Values estimated by a neural network for possibly hypothetical materials (not calculations):

formula & symmetry & functional & ρλ [×10⁻¹⁶ Ω m²] \\
\hline
Bi$_2$Ce$_9$La$_4$MgTl$_3$ & R-3m, rhombohedral & ML-r2SCAN & 41 \\